La2SnSr2 in No. 71 / ML-r2SCAN meta-GGA / T_D 177 K
CsMnP in P4/nmm / ML-r²SCAN+rVV10 / maximum local moment m_max 4.0 μ_B
AgAu2O4 in No. 88 / ML-r2SCAN meta-GGA / effective hole mass for density of states calculations 5.0 mₑ
LiU3AuSe6I12 in P-1 / ML-r²SCAN+rVV10 / spontaneous magnetization 0.021 T
As2SbY5 in No. 140 / ML-r2SCAN meta-GGA / elastic constant C12 40 GPa
C2/c SrGeO3(10-1)/F-43m TiPtGe(100) / ML-r²SCAN+rVV10 with HSE06 band edges / CBO (film − the substrate) -0.14 eV
Ge3NbO9Rb in No. 188 / ML-r²SCAN + SOC / valence-band spin-splitting energy 0.16 meV
Ag2Bi2Al2S3Cl8 in P-62c / ML-r²SCAN+rVV10 / F_vib including zero-point energy at 1000 K -435 meV atom⁻¹